Estimates, from a fitted model

compound | ML-estimated highest zone-center phonon frequency [cm⁻¹]
FeSc3Y4O12 = 698
GdFeSe3 = 242
Ga(BrO3)3 = 890
CsNi2Ge2PdPt14 = 258
HoAl2Ge1.94Sn0.06 = 334
NC0.5O0.5I = 2231
RbSZrN = 593
MnH2Te2O8 = 1670
KIC2Ge2 (R-3, no. 148) = 1214
Ho2Mg8Zr3Cu15 = 291
Cu0.17Ag0.83I = 141
CeNdS3 = 302
ScInBi = 191
Lu2Sc3Ta5Pb6O26 = 843
Na2Sn2Pd = 230
Zn2InSbO6 = 709